Calculated results with some random noise added

1. monoclinic ZrO2 [P21/c], Cl on O's site next to Si on Zr's site: approximate HSE06 (remark: Cl_O–Si_Zr(+5) can rearrange into a lower defect; Cl_O–Si_Zr(+5) may not be converged; the host may rearrange around Cl_O–Si_Zr(+3); the host may rearrange around Cl_O–Si_Zr(+5)) ε(+5/+3) above the valence band maximum 0.54 eV
2. C [Fd-3m], nearest-neighbor pair of a vacancy on the carbon site and a missing carbon atom: approximate HSE06 transition level above valence band (0/-1) 1.81 eV
3. wurtzite GaN, Mn_Ga-V_N pair: approximate HSE06 complex binding energy, Mn_Ga(+1) + v_N(+1) → Mn_Ga–v_N(+2) -0.36 eV
4. W [Im-3m], W-site Ni with an adjacent W vacancy, bcc: approximate r2SCAN hopping barrier for long-range diffusion (in all three dimensions) 1.17 eV
5. β-Ga2O3, Sn at a site normally held by Ga paired with substitutional F on the O site at nearest-neighbour distance: approximate HSE06 +2/0 level relative to the VBM 3.7 eV
6. HfZrO4 [Pc], complex of nitrogen substituting for oxygen and substitutional strontium on the hafnium sublattice, an ordered alloy: approximate HSE06 (remark: the host may rearrange around N_O–Sr_Hf(+6); N_O–Sr_Hf(+6) may not be converged; the host may rearrange around N_O(+5); N_O(+5) may not be converged; the host may rearrange around Sr_Hf(+1)) complex binding energy, N_O(+5) + Sr_Hf(+1) → N_O–Sr_Hf(+6) 0.89 eV
7. baddeleyite-type HfO2, single Nb atom replacing Hf and substitutional La on the Hf site side by side: approximate HSE06 (remark: the host may rearrange around La_Hf(+1)) binding energy associated with La_Hf(+1) + Nb_Hf(+1) → La_Hf–Nb_Hf(+2) 0.01 eV
8. InP, +1 state of Ru interstitial, zinc-blende, unpaired electrons: 3: approximate HSE06 (remark: The search reached its limit of time before it had tried every likely hop, so a lower path is likelier than usual) long-range migration barrier (in all three dimensions) 1.07 eV